# Machine-learning estimates for real and hypothetical materials

We ran ML-r²SCAN+rVV10 with HSE06 band edges on Zr(0001) on CdTe(110) (remark: this method failed a lab check) and found that its electron barrier is -0.10 eV.
When P6/mmm YbSi2(10-11) on R-3c AlF3(10-11) is calculated with ML-r²SCAN+rVV10 with HSE06 band edges (remark: this method failed a lab check), the electron barrier is 2.73 eV.
We ran ML-r²SCAN+rVV10 with HSE06 band edges on Re(10-10) on hexagonal Si3N4(0001) (remark: this method failed a lab check) and found that its electron barrier is 4.03 eV.
We ran ML-r²SCAN+rVV10 with HSE06 band edges on Bi(01-12) on LiNbO2(0001) (remark: this method failed a lab check) and found that its electron barrier is 2.26 eV.
When Fm-3m NiSi2(111) on Pnma Sb2Se3(100) is calculated with ML-r²SCAN+rVV10 with HSE06 band edges (remark: this method failed a lab check), the electron barrier is 0.29 eV.
When TiSi(001) on LaYO3(100) is calculated with ML-r²SCAN+rVV10 with HSE06 band edges (remark: this method failed a lab check), the electron barrier is 2.46 eV.
When Au(100) on Sr2Ta2O7(010) is calculated with ML-r²SCAN+rVV10 with HSE06 band edges (remark: this method failed a lab check), the electron barrier is 1.17 eV.
We ran ML-r²SCAN+rVV10 with HSE06 band edges on Fm-3m Ca(111) on Pmn21 AgCu2PS4(110) (remark: this method failed a lab check) and found that its electron barrier is 1.15 eV.
When Ti8C5(0001) on AlAs(110) is calculated with ML-r²SCAN+rVV10 with HSE06 band edges (remark: this method failed a lab check), the electron barrier is 0.59 eV.
We ran ML-r²SCAN+rVV10 with HSE06 band edges on Cu(110) on ilmenite-type CaSnO3(0001) (remark: this method failed a lab check) and found that its electron barrier is 0.66 eV.
We ran ML-r²SCAN+rVV10 with HSE06 band edges on Fm-3m NbN(100) on Pnma Sb2S3(100) (remark: this method failed a lab check) and found that its electron barrier is 0.26 eV.
When Nb4AlC3(0001) on YCuO2(11-22), lattice match 2 is calculated with ML-r²SCAN+rVV10 with HSE06 band edges (remark: this method failed a lab check), the electron barrier is 1.67 eV.
When NiAl(110) on V2O5(001) is calculated with ML-r²SCAN+rVV10 with HSE06 band edges (remark: this method failed a lab check), the electron barrier is 0.26 eV.
When Pt(100) on Sr2PdO3(001), lattice match 2 is calculated with ML-r²SCAN+rVV10 with HSE06 band edges (remark: this method failed a lab check), the electron barrier is 0.80 eV.
We ran ML-r²SCAN+rVV10 with HSE06 band edges on TbTe(100) on tetragonal ZrO2(100), lattice match 3 (remark: this method failed a lab check; 4f levels left out) and found that its electron barrier is 0.71 eV.
We ran ML-r²SCAN+rVV10 with HSE06 band edges on Nb5N6(10-10) on cubic ZnS(100) (remark: this method failed a lab check) and found that its electron barrier is 1.16 eV.
When Fm-3m Au(110) on P63mc GaN(11-20), fit 2 is calculated with ML-r²SCAN+rVV10 with HSE06 band edges (remark: this method failed a lab check), the electron barrier is 1.29 eV.
When MgPd(100) on Bi2Te2Se(0001) is calculated with ML-r²SCAN+rVV10 with HSE06 band edges (remark: this method failed a lab check), the electron barrier is -0.68 eV.
We ran ML-r²SCAN+rVV10 with HSE06 band edges on Fm-3m Cu(110) on I41/amd ScVO4(101) (remark: this method failed a lab check) and found that its electron barrier is 0.39 eV.
When WN(0001) on ZnO(11-20) is calculated with ML-r²SCAN+rVV10 with HSE06 band edges (remark: this method failed a lab check), the electron barrier is -0.09 eV.
When ZrW2(111) on tetragonal HfO2(101), lattice match 2 is calculated with ML-r²SCAN+rVV10 with HSE06 band edges (remark: this method failed a lab check), the electron barrier is 1.89 eV.
When Pbcn W2C(101) on P-3m1 Hf2N2S(0001) is calculated with ML-r²SCAN+rVV10 with HSE06 band edges (remark: this method failed a lab check), the electron barrier is 0.16 eV.
We ran ML-r²SCAN+rVV10 with HSE06 band edges on P-3m1 TiSe2(0001) on R-3m Bi2Te3(0001) (remark: this method failed a lab check) and found that its electron barrier is 0.04 eV.
When Pm-3m FeCo(110) on R-3m BaTiF6(10-10) is calculated with ML-r²SCAN+rVV10 with HSE06 band edges (remark: this method failed a lab check), the electron barrier is 0.69 eV.
We ran ML-r²SCAN+rVV10 with HSE06 band edges on Zr5Te4(110) on Ca3PN(110) (remark: this method failed a lab check) and found that its electron barrier is 1.12 eV.
When Imm2 Cu2SnTe3(010) on Fd-3m ZnAl2O4(100) is calculated with ML-r²SCAN+rVV10 with HSE06 band edges (remark: this method failed a lab check), the electron barrier is 1.90 eV.
We ran ML-r²SCAN+rVV10 with HSE06 band edges on LaH2(111) on KErS2(0001) (remark: this method failed a lab check; 4f levels left out) and found that its electron barrier is 2.17 eV.
We ran ML-r²SCAN+rVV10 with HSE06 band edges on I4/mmm MoSi2(101) on P6322 BaAl2O4(0001) (remark: this method failed a lab check) and found that its electron barrier is 1.55 eV.
We ran ML-r²SCAN+rVV10 with HSE06 band edges on Nb(110) on CdZnTe2(100) [zincblende (110)] (remark: this method failed a lab check) and found that its electron barrier is 0.23 eV.
We ran ML-r²SCAN+rVV10 with HSE06 band edges on ErSb(100) on monoclinic HfO2(11-1) (remark: this method failed a lab check; 4f levels left out) and found that its electron barrier is 1.35 eV.
We ran ML-r²SCAN+rVV10 with HSE06 band edges on Fe(100) on InGaZnO4(11-20) (remark: this method failed a lab check) and found that its electron barrier is 0.03 eV.
We ran ML-r²SCAN+rVV10 with HSE06 band edges on Pmmn Ag3Sn(001) on Pmc21 AlInN2(110) [wurtzite (10-10)] (remark: this method failed a lab check) and found that its electron barrier is 0.62 eV.